Approximate values from a learned model for known or invented materials

| Compound | Space group | Functional | Compression modulus [GPa] |
|---|---|---|---|
| SrPb$_2$Cl$_6$ | Pnma, #62 | ML-r2SCAN meta-GGA | 30.0 |
| Sc$_2$ZrSn$_5$Te | Pmmn, #59 | ML-r2SCAN meta-GGA | 72 |
| Ca$_{16}$Hf$_9$Ta$_7$O$_{41}$N$_7$ | P1, #1 | ML-r2SCAN meta-GGA | 164 |
| Ca4Te3S | Cmmm | ML-r2SCAN+rVV10 | 45.7 |